orthorhombic SrPbTi$_{2}$O$_{6}$ (space group Amm2, No. 38), neutral O vacancy, O-rich regime | ML-r²SCAN | ΔE$_{f}$: 5.26 eV
hexagonal LaCdSiAsO$_{4}$ (space group P6$_{3}$mc, No. 186), temperature: 300 | ML-r²SCAN | κ$_{L}$ (avg., isotopically pure, 300 K, r2SCAN-BTE): 2.66 W/m-K
crystalline Ta$_{3}$MoN$_{4}$ in contact with a-ZrO$_{2}$ | ML-r²SCAN (remark: a learned potential made the glass) | unrelaxed W$_{sep}$: 1.45 J m-2
Cr(110)/MoN-terminated δ-MoN-structured MoN(11$\bar{2}$0) interface | ML-r2SCAN+rVV10 (remark: this method failed a lab check) | W$_{sep}$: 4.09 J m-2
Cr$_{3}$Au in contact with a-ZrO$_{2}$ | ML-r²SCAN (remark: a learned potential made the glass; this method failed a lab check) | metal gate effective work function: 4.20 eV
Rb4Ba4Al4RuSn3O24 (space group I4mm) | ML-HSE | predicted band-gap energy: 1.49 eV
glassy Mn$_{5}$B$_{72}$Br$_{23}$ (at.%, 2.500 g/cm3) | ML-r2SCAN+rVV10 (remark: a learned potential made the glass) | formation energy relative to the pure elements: 0.10 eV/atom
hexagonal Pt$_{2}$B (space group P6$_{3}$/mmc, No. 194), (20$\bar{2}$1)-oriented surface | ML-RPBE | E$_{ads}$(O) from RPBE: -0.10 eV
N in Ni at 550 K | ML-r²SCAN | Gibbs free energy of grain boundary segregation: -0.87 eV
Pb(001)/Hf-terminated orthorhombic perovskite-structured SrHfO$_{3}$(101) interface | ML-r2SCAN+rVV10 (remark: this method failed a lab check) | W$_{sep}$: 0.58 J m-2
cubic calcium selenide (CaSe) (space group Fm$\bar{3}$m, No. 225), Ca-site Zn | ML-HSE (remark: further charges may be stable) | (+1/0) CTL above the VBM: 0.01 eV
Ag(001) on B-ended Mo2B(001) (CuAl2 structure) | ML-r2SCAN+rVV10 (remark: this method failed a lab check) | W$_{sep}$: 2.44 J m-2
amorphous Sc50Si50 oxide | ML-r2SCAN+rVV10 (remark: a learned potential made the glass) | formation energy relative to the pure elements: -3.34 eV/atom
rhombohedral H$_{6}$W$_{3}$Mo$_{2}$Ag$_{6}$Al (space group R$\bar{3}$m, No. 166) | ML-r²SCAN | bulk elastic modulus: 162 GPa
orthorhombic Sr$_{3}$YPd$_{2}$ (space group Imm2, No. 44) | ML-r²SCAN | plasma energy ħω_p: 2.29 eV
orthorhombic InGaSe$_{3}$ (space group Cmc2$_{1}$, No. 36) | ML-r²SCAN | formation energy: -0.70 eV/atom
orthorhombic Ca$_{2}$Ta$_{2}$O$_{7}$(010) with a SrPd$_{2}$(110) overlayer | ML-r2SCAN+rVV10 (remark: this method failed a lab check) | W$_{sep}$: 1.26 J m-2
diamond(100)–La$_{2}$Sn$_{5}$ interface | ML-r²SCAN | interfacial energy γ: 4.10 J m-2
P42/nmc ZrO2(100) on P-1 HfZrO4(110) [baddeleyite (110)], fit 4 | ML-r2SCAN+rVV10 with HSE06 band edges | VBO (film relative to the substrate): -0.19 eV
Pnma CaZrO3(001) on R-3m RbSmO2(0001) | ML-r2SCAN+rVV10 (remark: this method failed a lab check) | W$_{sep}$: 0.19 J m-2
crystalline Ti$_{3}$HfN$_{4}$ in contact with a-ZrO$_{2}$ | ML-r²SCAN (remark: a learned potential made the glass; this method failed a lab check) | metal gate effective work function: 3.60 eV
monoclinic Tl$_{2}$TcI$_{4}$Br$_{2}$ (space group C2/m, No. 12), neutral Br vacancy, Br-rich regime | ML-r2SCAN+rVV10 | ΔE$_{f}$: 2.00 eV
triclinic La$_{5}$GaAg$_{6}$S$_{6}$O$_{6}$ (space group P$\bar{1}$, No. 2) | ML-r2SCAN+rVV10 | predicted band-gap energy: 1.75 eV
glassy As$_{13}$Te$_{57}$Se$_{30}$ (at.%) | ML-r2SCAN+rVV10 (remark: a learned potential made the glass) | material density: 5.27 g/cm³